Approximate values from a learned model for possibly hypothetical materials (not first-principles results).

formula, space group, case, functional, remark, result
scandium(III) oxide, No. 206, "F atom occupying an O lattice site (F_{O}), in the growth that favours it most", ML-r2SCAN with HSE06 band edges, further charges may be stable, formation energy (EF = Eg/2) -1.57 eV
potassium beryllium phosphate, No. 33, "Mg atom occupying an O lattice site (Mg_{O}), in the growth that favours it most", ML-r2SCAN with HSE06 band edges, further charges may be stable, formation energy (EF = Eg/2) 3.64 eV
Zn2TeSe, Cm, "interstitial Cl, in the growth that favours it most", ML-r2SCAN+rVV10 with HSE06 band edges, further charges may be stable, formation energy (EF = Eg/2) 2.41 eV
magnesium indium telluride, No. 227, "Tc atom occupying a Mg lattice site (Tc_{Mg}), in the growth that favours it most", ML-r2SCAN with HSE06 band edges, further charges may be stable, formation energy (EF = Eg/2) 0.82 eV
beryllium telluride, No. 186, "H interstitial defect (H_{i}), in the growth that favours it most", ML-r2SCAN with HSE06 band edges, further charges may be stable, formation energy (EF = Eg/2) 1.64 eV
BaLu2Si3O10, No. 11, "vacant Ba site (Va_{Ba}), in the growth that favours it most", ML-r2SCAN with HSE06 band edges, further charges may be stable, formation energy (EF = Eg/2) 0.59 eV
yttrium tungsten nitride YWN3, No. 15, Na atom occupying an Y lattice site (Na_{Y}), "an ML model of the study of a defect (r2SCAN, against HSE06's band edges)", further charges may be stable, mid-gap defect formation energy in the most favourable chemical-potential limit 3.19 eV
α-anhydrous magnesium sulfate, -, "Al atom occupying a Mg lattice site (Al_{Mg}), in the growth that favours it most", ML-r2SCAN with HSE06 band edges, further charges may be stable, formation energy (EF = Eg/2) 1.74 eV
indium tungsten oxide In6WO12, No. 148, "Sn atom occupying an In lattice site (Sn_{In}), in the growth that favours it most", ML-r2SCAN with HSE06 band edges, further charges may be stable, formation energy (EF = Eg/2) -1.06 eV
AgIn3As2S2, No. 115, H interstitial defect (H_{i}), "an ML model of the study of a defect (r2SCAN+rVV10, against HSE06's band edges)", further charges may be stable, mid-gap defect formation energy in the most favourable chemical-potential limit 0.94 eV
Cu2Ga2Te3S, No. 5, "F atom occupying a Te lattice site (F_{Te}), in the growth that favours it most", ML-r2SCAN+rVV10 with HSE06 band edges, further charges may be stable, formation energy (EF = Eg/2) 1.95 eV
lanthanum gallium oxide, No. 62, "Zr atom occupying a La lattice site (Zr_{La}), in the growth that favours it most", ML-r2SCAN with HSE06 band edges, further charges may be stable, formation energy (EF = Eg/2) 1.06 eV
GeAsS, No. 52, "Cl atom occupying a S lattice site (Cl_{S}), in the growth that favours it most", ML-r2SCAN+rVV10 with HSE06 band edges, further charges may be stable, formation energy (EF = Eg/2) 1.02 eV
magnesium cadmium sulfide Mg2CdS3, No. 36, "vacant S site (Va_{S}), in the growth that favours it most", ML-r2SCAN with HSE06 band edges, further charges may be stable, formation energy (EF = Eg/2) 1.98 eV
Mg2Sn2AsP3, No. 5, Ni atom occupying a Sn lattice site (Ni_{Sn}), "an ML model of the study of a defect (r2SCAN+rVV10, against HSE06's band edges)", further charges may be stable, mid-gap defect formation energy in the most favourable chemical-potential limit 2.67 eV
Nb3SBr7, P3m1, "interstitial H, in the growth that favours it most", ML-r2SCAN+rVV10 with HSE06 band edges, further charges may be stable, formation energy (EF = Eg/2) 1.38 eV